# Neural-network predictions for materials that may not exist

Crystal  Symmetry  System  Method  Remark  Result
Th4Sn2Pt3Rh  P4/mbm  (001) surface  ML-r2SCAN+rVV10  -  surface energy 1.4 J/m²
orthorhombic intermetallic Mn5Zn2Co3Ni20  Pmmm  -  ML-DFT (r2SCAN)  -  predicted band gap 0.0 eV
Mg3NbN3F  I4mm  -  ML-DFT (r2SCAN)  -  predicted band gap 0.0 eV
amorphous Ge25.1La14.4Ca1.6O29.4N29.4  -  -  ML-r2SCAN+rVV10  a learned potential made the glass  Young's modulus 90 GPa
Sr3Zn2Ge2P6  C2/c  (11-1) surface  ML-DFT (r2SCAN)  -  ionization potential 4.0 eV
monoclinic beryllium aluminum nitride Be3Al2N4  C2/c  Al antisite on the N site (Al_N)  ML-hybrid DFT (HSE06)  further charges may be stable  transition level above valence band (0/-1) 3.7 eV
Zr7Ga4SnN8  P-6m2  -  ML-DFT (r2SCAN)  -  predicted band gap 0.0 eV
tetragonal intermetallic LaAu12  I4/mmm  -  ML-DFT (r2SCAN)  -  predicted band gap 0.0 eV
amorphous Si-Al-La-O (cation ratio Si:Al:La = 54:34:12)  -  -  an ML model of a learned potential  -  density 2.9 g/cm³
orthorhombic intermetallic Ta3TiCo8Sn4  Imm2  -  ML-DFT (r2SCAN)  -  predicted band gap 0.0 eV
Ge/Zn0.4375Cd0.5625S on GaAs(001)  -  -  ML-HSE06 + spin-orbit coupling  this method failed a lab check  hole barrier from the first layer into the second 2.0 eV
trigonal strontium copper aluminum silicide Sr2Cu4AlSi  P-3m1  neutral Cu vacancy (V_Cu), Cu-rich conditions  ML-DFT (r2SCAN)  -  defect formation energy 0.8 eV